Surrogate-model predictions

CdAs2O6(10-10) [P-31m] deposited on MgO(100) [Fm-3m] | ML-predicted r2SCAN+rVV10 | interfacial work of separation 0.95 J m-2
Ag(111) [Fm-3m] deposited on CrB(021) [Cmcm] | ML-predicted r2SCAN+rVV10 | interfacial work of separation 2.77 J m-2